Surrogate-model predictions

* Pm-3m NiAl(110) on R-3m KHoS2(0001): ML-predicted r2SCAN+rVV10 (remark: this method failed a lab check: work of separation) work of separation 0.32 J/m2